Predictions of a model fitted to DFT for materials that may not exist (not calculations)

Calculations on a (201) slab of ordered Hg<sub>0.5</sub>Zn<sub>0.5</sub>Se (Pna2<sub>1</sub>, no. 33) with ML-r2SCAN+rVV10 yield a surface energy per unit area of 0.4 J/m². Calculations on the (110) surface of PrRh3Ge (Pm-3m) with ML-r2SCAN meta-GGA yield a surface energy per unit area of 1.7 J/m². With ML-r2SCAN meta-GGA, we obtain for the (113) surface of BaZn2Al (Amm2) a surface energy per unit area of 0.7 J/m². With ML-r2SCAN meta-GGA, we obtain for a (10-1) slab of Mn<sub>3</sub>RhAs<sub>4</sub> (P2/m, no. 10) a surface energy per unit area of 0.8 J/m².